Neural-network predictions for known or invented materials (not calculations):

At the ML-r2SCAN+rVV10 level, a two-layer SbTe slab (remark: this method failed a lab check) shows a separation energy per unit area of 0.341 J/m2.